a RuAl (110) contact to MoSSe monolayer (S side down) was studied in ML-r²SCAN+rVV10 with HSE06 band edges (remark: this method failed a lab check), where its Schottky barrier to the conduction band equals 0.67 eV.
The (110) surface of Mn2Al2Cu12IrRh2 in I4/mmm was studied in ML-DFT (PBEsol), where its electron work function equals 4.66 eV.
Within ML-hybrid DFT (HSE06), Sr2Mn3I10 in I-4 is found to have an electronic part of the relative permittivity (ε_el) of 3.92.
ordered K1.5Rb0.5AuP in Pm, no. 6 was studied in ML-r²SCAN+rVV10, where its E_form equals -0.56 eV atom⁻¹.
Ta3Mn4Cu18Sb2Pd9 in P4/mmm, no. 123 was studied in ML-DFT (r2SCAN), where its E_form equals -0.15 eV atom⁻¹.
Within ML-DFT (r2SCAN), the (02-21) VMo2 surface in P-3m1, no. 164 is found to have an electron work function of 3.93 eV.
Within ML-r²SCAN+rVV10, a-Sn0.53Ge0.27Zn0.2O1.8 (remark: a learned potential made the glass) is found to have a mass density ρ_m of 5.85 g/cm3.
the (010) HgBe2Te3 surface in Cc, no. 9 was studied in ML-DFT (r2SCAN), where its ionization energy equals 5.40 eV.
Within ML-RPBE, the (110) surface of YNi2Sn2 in I4/mmm is found to have a DFT (RPBE) adsorption energy for N* of -0.23 eV.
amorphous As71Al21Y8 oxynitride with 14% N was studied in ML-DFT (r2SCAN) (remark: a learned potential made the glass), where its energy of formation per atom equals -2.06 eV atom⁻¹.
a BaSnO3 (100)/Rb2SnCl6 (110) junction, lattice match 2 was studied in ML-r²SCAN+rVV10 (remark: this method failed a lab check), where its interfacial work of separation equals 0.36 J/m².
Hydrogen at an interstitial site (H_i) in RuPS in P21/c, no. 14 was studied in ML-DD-RSH-CAM (remark: further charges may be stable), where its trap level E_t − E_v (+/0) equals 0.78 eV.